Surrogate-model predictions for known or invented materials:

Formula & Theory & Remark & Vth shift [V] \\
\hline
amorphous SiO₂/HfO₂ interface modified by an oxide layer of 75 at.% Rb and 25 at.% Mg on a cation basis & ML-DFT (r2SCAN) & a learned potential made the glass; this method failed a lab check; the HfO2 is largely crystalline & -1.785 \\
amorphous SiO₂/HfO₂ interface modified by an oxide layer of 75 at.% Sr and 25 at.% Nd on a cation basis & ML-DFT (r2SCAN) & a learned potential made the glass; this method failed a lab check; the HfO2 is largely crystalline & -1.045 \\